Estimated by a model fitted to DFT

ML-HSE06 predicts that a defect pair of a substitutional iodine dopant and a vanadium interstitial defect in Si (remark: shallow levels aren't counted) has an ε(+/0) − E_v of 0.76 eV. ML-predicted HSE06 gives the fluorine-oxygen pair (F_i–O_i) in diamond (C) (remark: shallow levels aren't counted) an ε(0/-) − E_v of 0.43 eV. estimated HSE06 gives Be on Ga's site next to interstitial Cu in β-Ga2O3 (space group C2/m) (remark: shallow levels aren't counted) an ε(+/0) − E_v of 2.54 eV. ML-estimated HSE06 predicts that Ag on Si's site next to Li on Si's site in alpha-quartz SiO2 (space group P3221) (remark: shallow levels aren't counted) has an ε(3-/4-) − E_v of 4.97 eV. ML-predicted HSE06 gives Be on Al's site next to interstitial O in alpha-Al2O3 (space group R-3c) (remark: shallow levels aren't counted) an ε(-/3-) − E_v of 4.81 eV. ML-predicted HSE06 predicts that the sodium-tin pair (NaIn–SnGa) in InGaZnO4 (space group P2/m) (chemically ordered alloy) (remark: shallow levels aren't counted) has an ε(0/-) − E_v of 0.62 eV. surrogate HSE06 gives La on Hf's site next to P on Hf's site in monoclinic HfO2 (space group P21/c) (remark: shallow levels aren't counted) an ε(+/0) − E_v of 0.83 eV. ML-estimated HSE06 gives the carbon-scandium pair (CN–ScSi) in sinoite (Si2N2O) (remark: shallow levels aren't counted) an ε(-/2-) − E_v of 3.71 eV. surrogate HSE06 predicts that Ge on Hf's site next to Sr on Hf's site in HfZrO4 (space group Pc) (an ordered alloy) (remark: shallow levels aren't counted) has an ε(2-/4-) − E_v of 4.62 eV. surrogate HSE06 predicts that the tantalum-hydrogen pair (Ta_Al–H_i) in AlN (remark: shallow levels aren't counted) has an ε(3+/+) − E_v of 1.66 eV. ML-HSE06 gives the cadmium-oxygen pair (Cd_In–O_i) in cubic In2O3 (remark: shallow levels aren't counted) an ε(2+/+) − E_v of 0.18 eV. ML-estimated HSE06 predicts that the carbon-sulfur pair (CLa–SO) in hexagonal La2O3 (space group P-3m1) (remark: shallow levels aren't counted) has an ε(7+/5+) − E_v of 0.95 eV. estimated HSE06 predicts that the iron-rhenium pair (FeMo–ReMo) in molybdenite (MoS2) (space group P63/mmc) (remark: shallow levels aren't counted) has an ε(+/0) − E_v of 0.99 eV. estimated HSE06 predicts that the vacancy-copper pair (V_Si–Cu_i) in 4H-SiC (remark: shallow levels aren't counted) has an ε(0/-) − E_v of 1.6 eV. ML-estimated HSE06 predicts that the chlorine-cobalt pair (Cl_O–Co_i) in baddeleyite (ZrO2) (remark: shallow levels aren't counted) has an ε(2+/+) − E_v of 3.74 eV. ML-estimated HSE06 gives the sulfur-nickel pair (S_O–Ni_i) in MgO (remark: shallow levels aren't counted) an ε(2+/+) − E_v of 2.37 eV. ML-HSE06 predicts that the zirconium-fluorine pair (Zr_Al–F_i) in AlAs (remark: shallow levels aren't counted) has an ε(2+/0) − E_v of 0.16 eV. ML-predicted HSE06 predicts that the aluminum-arsenic pair (AlSi–AsSi) in β-Si3N4 (remark: shallow levels aren't counted) has an ε(2-/4-) − E_v of 5.72 eV. ML-predicted HSE06 predicts that the aluminum-zinc pair (AlGe–ZnGe) in zincblende Si0.5Ge0.5 (space group F-43m) (chemically ordered alloy) (remark: shallow levels aren't counted) has an ε(2-/3-) − E_v of 0.43 eV. surrogate HSE06 gives the indium-hydrogen pair (In_Ga–H_i) in GaP (remark: shallow levels aren't counted) an ε(+/-) − E_v of 1.29 eV. estimated HSE06 predicts that the aluminum-iron pair (AlGa–FeGa) in GaAs (remark: shallow levels aren't counted) has an ε(0/-) − E_v of 0.5 eV. ML-HSE06 gives the beryllium-copper pair (BeGe–CuGe) in rutile GeO2 (remark: shallow levels aren't counted) an ε(2-/3-) − E_v of 1.91 eV. ML-HSE06 predicts that Ag on In's site next to Sn on In's site in zinc-blende InP (space group F-43m) (remark: shallow levels aren't counted) has an ε(+/0) − E_v of 0.02 eV. ML-estimated HSE06 predicts that Hf on Ca's site next to interstitial Cr in CaF2 (space group Fm-3m) (remark: shallow levels aren't counted) has an ε(4+/3+) − E_v of 3.58 eV.